Estimates, from a fitted model

ML-estimated Debye temperature [K]:
Ba₂Be₅Cl₂₀Cs₄K₂: 180
Bi₂O₇Pd₂: 360
Mo₅Ge₁.₈₂As₁.₁₈: 420
Co₃MgN (Pm3̄m): 460
Pr3Mn2C: 200
In₅Pt₃Tb: 230
EuTb: 130
CCeGaRu₂: 310
AsRuTe₃: 200
NiAlSe: 300
Ca₂O₅Tl₂: 330
ClPdTm: 210
BaCu₁.₂₅Ag₀.₇₅SnS₄: 250
AgScC8O8: 310
CoNbTi: 370
GaRh2B2: 440
As₄In₃La₂: 240
O₂S₃Sr₂Tb₂: 280
Hf0.05Zr0.95: 270
NiSeTe: 230
LaB2Rh2N: 390
Ag₆Eu₂N₅ (I4/mmm): 220
InPt₈Rb₅: 160
SrAg2P2: 250
Al₀.₉₆In₀.₀₄F₃: 590
ErGa₆Pd₆: 290
As₂BaCrOs: 250
BaGeS₄Zn: 250
AgAu₄La: 180
Ti₀.₀₈Si₂.₅₈Ge₂Rh₅: 370
GdGa9.8Cu2.2: 300
N2SnB (P63/mmc): 370